# Values estimated by a neural network for possibly hypothetical materials (not calculations)

[ML-r2SCAN with HSE06 band edges] Mg2Y/β-Ga2O3 (100) (remark: this method failed a lab check): Schottky barrier Φ_n = 0.02 eV
[ML-r2SCAN with HSE06 band edges] ZrZn2/silicon (110), with Cl segregation (remark: this method failed a lab check): Schottky barrier Φ_n = 0.30 eV
[ML-r2SCAN with HSE06 band edges] MoSi2 on O-terminated diamond(111) (remark: this method failed a lab check): Schottky barrier Φ_n = 2.67 eV
[ML-r2SCAN with HSE06 band edges] YRh5 on InP(110) (remark: this method failed a lab check): Schottky barrier Φ_n = 0.29 eV